Q: What does ML-DFT-PBEsol give for Zr3As2 (Pnma, orthorhombic)?
A: The volumetric mass density is 7.21 g/cc.

Task: estimate the ML-r2SCAN+rVV10 result for Tl3Te2Se2 (C2/m, monoclinic).
Answer: elastic constant C66 9.1 GPa

Q: What does ML-DFT (r2SCAN) give for Mg6MnSn6IrRh4 (P-62m, hexagonal)?
A: The elastic constant C44 is 43.2 GPa.

Task: estimate the ML-r2SCAN+rVV10 result for Ag2MgSiSe4 (I-42m, tetragonal) (T = 300 K).
Answer: volumetric specific heat at constant volume 1.55 MJ/(m³ K)